Approximate values from a learned model for real and hypothetical materials (not first-principles results)

- intermetallic BaZn (P6_3/mmc, No. 194): ML-r²SCAN+rVV10 modulus of hydrostatic compression 15 GPa
- VTc10Ge4Mo3 (P3m1, No. 156): ML-DFT-r2SCAN modulus of hydrostatic compression 265 GPa
- intermetallic SrAu3In3 (Pmmn, No. 59): ML-DFT-r2SCAN modulus of hydrostatic compression 72 GPa
- cesium gallium aluminum selenide Cs2GaAlSe4 (C2/c, No. 15): ML-DFT-r2SCAN modulus of hydrostatic compression 18 GPa
- SrMgPt2Zn2 (P-3m1): ML-DFT-r2SCAN modulus of hydrostatic compression 76 GPa
- NiPd6Cu7 (R-3): ML-DFT-r2SCAN modulus of hydrostatic compression 175 GPa
- Cd6SeS5 (C2/m, No. 12): ML-DFT-r2SCAN modulus of hydrostatic compression 79 GPa
- KBSe2 (Cc, No. 9): ML-DFT-r2SCAN modulus of hydrostatic compression 16 GPa
- TaAs5PtW3 (P21/c): ML-DFT-r2SCAN modulus of hydrostatic compression 171 GPa
- Sr2Ti5CoIrN7 (P4/mmm): ML-DFT-r2SCAN modulus of hydrostatic compression 175 GPa
- intermetallic BaPd2V (R-3m, No. 166): ML-DFT-r2SCAN modulus of hydrostatic compression 62 GPa
- Ge3F8 (P2_1/c, No. 14): ML-r²SCAN+rVV10 modulus of hydrostatic compression 29 GPa